Estimated by a model fitted to DFT

estimated HSE06 gives Te on Si's site next to interstitial Li in diamond cubic Si (Fd-3m) a binding energy (positive if they attract) (Te_Si(+1) + Li_i(+1) → Te_Si–Li_i(+2)) of -0.24 eV. estimated HSE06 gives an As-for-O substitution adjacent to a Fe-for-In substitution in bixbyite indium(III) oxide a binding energy (positive if they attract) (As_O(+5) + Fe_In(0) → As_O–Fe_In(+5)) of 1.05 eV. ML-r2SCAN predicts that Sn migration by the interstitial mechanism in ZnSe (F-43m) (zinc-blende, charge 0) has a migration barrier of 0.74 eV. ML-estimated HSE06 gives a N vacancy adjacent to interstitial Cr in AlN (aluminum nitride) (remark: shallow levels aren't counted) a transition level above valence band (+1/0) of 3.67 eV. ML-predicted HSE06 gives a Nb-for-Hf substitution adjacent to a Zr-for-Hf substitution in ferroelectric orthorhombic hafnia a binding energy (positive if they attract) (Nb_Hf(-3) + Zr_Hf(-1) → Nb_Hf–Zr_Hf(-4)) of 0 eV. surrogate HSE06 predicts that a F-for-O substitution adjacent to interstitial Li in MgO (magnesium oxide) has a binding energy (positive if they attract) (Fermi level at the valence band's top) of -0.48 eV. ML-predicted r2SCAN predicts that As migration by the vacancy mechanism in ZnO (P63mc) (wurtzite, on Zn's site, paired with a vacancy of Zn, charge +1) has a migration barrier of 2.14 eV. ML-estimated HSE06 gives an As antisite on the Ga site adjacent to a Ga vacancy in GaAs (gallium arsenide) a binding energy (positive if they attract) (As_Ga(+1) + v_Ga(-3) → As_Ga–v_Ga(-2)) of 0.97 eV. ML-HSE06 predicts that a N-for-O substitution adjacent to an Y-for-Si substitution in alpha-quartz silica (P3221) has a binding energy (positive if they attract) (N_O(+1) + Y_Si(+1) → N_O–Y_Si(+2)) of 2.82 eV. surrogate HSE06 predicts that a Ga-for-O substitution adjacent to a S-for-O substitution in θ-aluminum oxide (C2/m) has a binding energy (positive if they attract) (Ga_O(+3) + S_O(+2) → Ga_O–S_O(+5)) of 0.36 eV. ML-estimated HSE06 gives an Ag-for-Ge substitution adjacent to a Cu-for-Ge substitution in rutile germania a binding energy (positive if they attract) (Ag_Ge(0) + Cu_Ge(0) → Ag_Ge–Cu_Ge(0)) of 1.06 eV. ML-estimated HSE06 gives a Si-for-O substitution adjacent to a Te-for-O substitution in monoclinic zirconium dioxide a binding energy (positive if they attract) (between neutral defects) of 1.57 eV. ML-estimated HSE06 predicts that a Cl-for-C substitution adjacent to a Sn-for-Si substitution in 4H-silicon carbide has a binding energy (positive if they attract) (Cl_C(0) + Sn_Si(0) → Cl_C–Sn_Si(0)) of 0.36 eV. ML-HSE06 predicts that F on N's site next to Zr on Ga's site in wurtzite GaN (P63mc) (remark: shallow levels aren't counted) has a transition level above valence band (+3/+1) of 1.89 eV. ML-predicted HSE06 predicts that substitutional I adjacent to substitutional P in cubic diamond (carbon) has a binding energy (positive if they attract) (Fermi level at the valence band's top) of -3.83 eV. ML-estimated r2SCAN predicts that vanadium interstitial migration in rhombohedral yttrium oxyfluoride (charge state +2) has a migration barrier of 2.12 eV. ML-predicted HSE06 predicts that interstitial Cr adjacent to the Ga self-interstitial in CuAu-I ordered InGaAs2 (ordered mixed crystal) has a binding energy (positive if they attract) (between neutral defects) of 0.4 eV. ML-HSE06 predicts that a C-for-O substitution adjacent to interstitial Fe in hexagonal lanthana (P-3m1) has a binding energy (positive if they attract) (C_O(-1) + Fe_i(+1) → C_O–Fe_i(0)) of 1.26 eV. ML-estimated r2SCAN predicts that Au interstitial migration in zinc-blende boron nitride (charge state -1) has a migration barrier of 2.14 eV. estimated HSE06 gives substitutional Be adjacent to substitutional Te in Ge (germanium) a binding energy (positive if they attract) (Be_Ge(-2) + Te_Ge(+2) → Be_Ge–Te_Ge(0)) of 1.35 eV. ML-HSE06 predicts that a Mo-for-Ga substitution adjacent to a Sn-for-Ga substitution in beta-gallium(III) oxide (C2/m) has a binding energy (positive if they attract) (Mo_Ga(+1) + Sn_Ga(+1) → Mo_Ga–Sn_Ga(+2)) of -0.37 eV. ML-predicted HSE06 predicts that an As-for-La substitution adjacent to a Li-for-Al substitution in rhombohedral LAO (R-3c) (remark: shallow levels aren't counted) has a transition level above valence band (-2/-4) of 4.21 eV. ML-estimated HSE06 gives Ca on Si's site next to Ta on Si's site in β-Si3N4 (P63/m) (remark: shallow levels aren't counted) a transition level above valence band (-1/-2) of 4.92 eV. ML-predicted HSE06 predicts that a Fe-for-Zn substitution adjacent to a Mn-for-In substitution in InGaZnO4 (IGZO) (P2/m) (ordered mixed crystal) has a binding energy (positive if they attract) (Fermi level at the conduction band's bottom) of 0.07 eV.